Learned estimates of DFT results for possibly hypothetical materials (not simulated directly)

We ran ML-r2SCAN on orthorhombic Sr₁₁Ta₃O₁₈ [Fmm2] (remark: without LO-TO splitting) and found that its highest Γ-point phonon frequency is 755 cm^-1. We ran ML-r2SCAN on crystalline Mo₃WC₄ in contact with amorphous Al₂O₃, with 7 O/nm² at the interface (remark: a learned potential made the glass; this method failed a lab check) and found that its eWF is 4.93 eV. When the junction between In₀.₄₃₇₅Ga₀.₅₆₂₅As and InAs, pseudomorphic on In₀.₃₇₅Al₀.₆₂₅As(001) is calculated with ML-HSE06 + SOC (remark: this method failed a lab check), the valence-band offset (In₀.₄₃₇₅Ga₀.₅₆₂₅As minus InAs) is -0.18 eV. When the (010) surface plane of monoclinic GeSbS [P2₁/c] (from the bulk band edges) is calculated with ML-HSE06, the IP is 5.20 eV. When orthorhombic Ca₂Zn₅CoGe₈ [Cmcm] is calculated with ML-r2SCAN, quasi-harmonic to first order, the mean linear thermal expansion coefficient at room temperature from r2SCAN is 16.3 ppm/°C. When tetragonal Cu₉HgPd₂S₁₂ [I4̄2m] is calculated with ML-HSE06, the predicted band-gap energy is 0.00 eV. We ran ML-r2SCAN+rVV10 on amorphous Sn58Ga22In20 oxide (remark: a learned potential made the glass) and found that its elastic modulus (E) is 126 GPa. We ran ML-r2SCAN on the (201) surface plane of orthorhombic MnPtSi [Pnma] and found that its E_surf is 1.52 J m-2.